Output of a DFT surrogate for materials that may not exist.

[ML-r2SCAN meta-GGA] Ca2Sc3Rh5 (Cmcm, #63): mean atomic volume = 18.7 Å^3/atom